Predictions of a model fitted to DFT for known or invented materials.

Au (Fm-3m), dilute Y solute | ML-r²SCAN | solution enthalpy referenced to the pure solute element -2.7 eV
C (P63/mmc), dilute V solute on C's site | ML-r²SCAN+rVV10 | solution enthalpy referenced to the pure solute element 3.5 eV